# Surrogate-model predictions

Q: What does ML-r²SCAN+rVV10 give for K4La3NpTe8 (space group R-3m)?
A: The electron effective mass is 0.57 m0.

Task: estimate the ML-r2SCAN result for Ba2SnGeIr4O12 (space group C2/m).
Answer: electron effective mass 1.42 m0

Task: estimate the ML-r2SCAN result for CaSc2GaZrN5 (space group P3m1).
Answer: electron effective mass 0.47 m0

Task: estimate the ML-r2SCAN result for Li2Dy3AlZnS8 (space group #33).
Answer: electron effective mass 1.09 m0

Q: What does ML-r2SCAN give for Cs2TeO2F4 (space group #12)?
A: The electron effective mass is 0.90 m0.

Q: What does ML-r²SCAN+rVV10 give for DyTiO3Cl (space group P21/m)?
A: The electron effective mass is 5.0 m0.

Task: estimate the ML-r²SCAN+rVV10 result for intermetallic Rb3Au3Bi2 (space group #166).
Answer: electron effective mass 0.257 m0

Task: estimate the ML-r²SCAN, without spin-orbit coupling, over all directions result for Cu3Ga3Si5P8S4 (space group #82).
Answer: electron effective mass 0.51 m0

Q: What does ML-r2SCAN give for Ca2Mn3O8 (calcium manganese oxide) (space group #166)?
A: The electron effective mass is 1.90 m0.

Q: What does ML-r2SCAN give for Rb3BiH4 (space group Pmmn)?
A: The electron effective mass is 0.51 m0.

Task: estimate the ML-r²SCAN+rVV10 result for La2NiSnS6 (lanthanum nickel tin sulfide) (space group #2).
Answer: electron effective mass 1.48 m0

Task: estimate the ML-r2SCAN result for BaSi4O9 (space group P-1).
Answer: electron effective mass 0.53 m0

Task: estimate the ML-r²SCAN+rVV10 result for Sr2BiGaSe5 (strontium bismuth gallium selenide) (space group #36).
Answer: electron effective mass 0.28 m0

Task: estimate the ML-r²SCAN+rVV10 result for C11H11F3N2O4S (space group P-1).
Answer: electron effective mass 8.8 m0

Q: What does ML-r2SCAN give for CsSn2(AsO4)3 (space group #167)?
A: The electron effective mass is 0.35 m0.

Q: What does ML-r2SCAN give for Zn5Al3Br19 (space group I4/m)?
A: The electron effective mass is 0.43 m0.

Q: What does ML-r²SCAN+rVV10 give for POF (space group #14)?
A: The electron effective mass is 1.37 m0.

Task: estimate the ML-r2SCAN result for SrB4Se7 (space group #31).
Answer: electron effective mass 0.63 m0

Q: What does ML-r2SCAN give for Cu2AgAuS2 (copper silver gold sulfide) (space group #12)?
A: The electron effective mass is 0.36 m0.

Q: What does ML-r²SCAN+U give for MnPoO3 (space group Ibca)?
A: The electron effective mass is 0.91 m0.

Q: What does ML-r²SCAN+rVV10 give for Na2BaPbBr6 (sodium barium lead bromide) (space group #2)?
A: The electron effective mass is 0.97 m0.

Task: estimate the ML-r²SCAN+rVV10 result for NiMgTe2O8 (space group #14).
Answer: electron effective mass 0.40 m0

Q: What does ML-r2SCAN give for Sr3(SeO3)2I2 (space group #5)?
A: The electron effective mass is 1.95 m0.

Task: estimate the ML-r2SCAN result for TlCuO (thallium copper oxide) (space group #63).
Answer: electron effective mass 0.41 m0

Task: estimate the ML-r²SCAN+U result for Ca5Y3Mn3Ti5O24 (space group #1).
Answer: electron effective mass 1.81 m0

Q: What does ML-r²SCAN+rVV10, without spin-orbit coupling, over all directions give for BaInGaS4 (barium indium gallium sulfide) (space group #125)?
A: The electron effective mass is 0.36 m0.

Q: What does ML-r2SCAN give for Rb2CuAuH6 (space group I4/mmm)?
A: The electron effective mass is 0.47 m0.

Q: What does ML-r2SCAN give for K2CuAsS4 (space group I-4)?
A: The electron effective mass is 1.21 m0.

Task: estimate the ML-r2SCAN result for Ca16Zr15VO48 (space group P-1).
Answer: electron effective mass 8.1 m0

Task: estimate the ML-r²SCAN+rVV10 result for Na2MgCl4 (space group Cmmm).
Answer: electron effective mass 0.42 m0

Q: What does ML-r²SCAN+rVV10 give for Cs2La2NpS6 (cesium lanthanum neptunium sulfide) (space group #12)?
A: The electron effective mass is 9.3 m0.

Q: What does ML-r2SCAN give for Mg2ZnSbAs (space group P3m1)?
A: The electron effective mass is 0.240 m0.